These calculated values have been blurred a little, so none is exact

approximate r2SCAN run on Mo, In_Mo with a neighbouring V_Mo, bcc finished: migration energy (in all three dimensions) = 1.9 eV
approximate r2SCAN run on germanium, vacancy-mediated P_Ge (V_Ge partner) in the -2 charge state, unpaired electrons: 1 (remark: At the lowest form or the saddle a carrier is only weakly bound, and spreads over much of the supercell) finished: migration enthalpy (in all three dimensions) = 1.32 eV
approximate r2SCAN run on YOF in R-3m, mobile interstitial Ti, q = +4, rhombohedral (remark: r2SCAN's barrier changed by +0.55 eV from the smaller supercell to the larger, so it may not be converged in the cell's size; In r2SCAN a form with the displaced host atom further from the guest, or the host further rearranged, lies up to 0.8 eV below the lowest compact form; In r2SCAN the search met a form with two or more host atoms on other elements' sites, 3.5 eV under the path's top; The r2SCAN search in 96 sites also met a path whose top is at only about 2.0 eV) finished: energy barrier for diffusion (excluding formation) (within the (0 0 1) plane) = 2.56 eV
approximate HSE06 run on SnO in P4/nmm, N migration by the interstitial mechanism, tetragonal, charge -1 (remark: In r2SCAN a form with the displaced host atom further from the guest, or the host further rearranged, lies up to 0.5 eV below the lowest compact form) finished: activation energy for migration (within the (0 0 1) plane) = 2.07 eV
approximate r2SCAN run on hcp Ru, B_int finished: migration barrier (along [0 0 1]) = 2.19 eV
approximate r2SCAN run on InGaAs2 in P-4m2, interstitial O diffusion, ordered zinc-blende, charge 0 finished: migration barrier (within the (0 0 1) plane) = 1.25 eV
approximate HSE06 run on AlAs, interstitial Zr carrying total charge +1, zinc-blende, unpaired electrons: 3 (remark: If the spin changes on the way, to 1 unpaired electrons, the barrier in r2SCAN could be as low as 1.82 eV) finished: migration barrier (in all three dimensions) = 2.18 eV
approximate r2SCAN run on Al2O3, Cl substituting O and migrating via a O vacancy in charge state +1, θ-phase (remark: At the highest saddle the closed shell isn't the lowest electronic state) finished: energy barrier for diffusion (excluding formation) (along [0 1 0]) = 4.76 eV
approximate HSE06 run on TiO2, -5 state of Ga on the Ti site paired with a Ti vacancy, rutile (remark: The guest and the vacancy have formal charges of one sign, so they may repel, and be kept together only by the definition) finished: migration barrier (within the (0 0 1) plane) = 1.63 eV
approximate r2SCAN run on Ga2O3 in C2/m, Cl on O moving with a neighbouring V_O with charge +1, β-phase finished: kinetic barrier to long-range diffusion (along [0 1 0]) = 3.62 eV
approximate HSE06 run on InP in F-43m, mobile interstitial Ti carrying total charge +4, zinc-blende finished: rate-limiting migration barrier (in all three dimensions) = 2.3 eV
approximate HSE06 run on zinc-blende BAs, +1 state of interstitial Li finished: hopping barrier for long-range diffusion (in all three dimensions) = 1.15 eV